Surrogate-model predictions

| compound | functional | remark | W_sep [J/m2] |
|---|---|---|---|
| P21/c La2Si2O7(011) on P-4m2 Si3Ge(110) [diamond structure (100)] | ML-r2SCAN+rVV10 | - | 1.4 |
| Co2FeSi (100) on a ZrTe3 (001) substrate | ML-r2SCAN+rVV10 | - | 1.5 |
| Bi (0001) on a RbF (100) substrate | ML-r2SCAN+rVV10 | this method failed a lab check: work of separation | 0.2 |
| Pb (100) on a TiAl (001) substrate | ML-r2SCAN+rVV10 | - | 2.4 |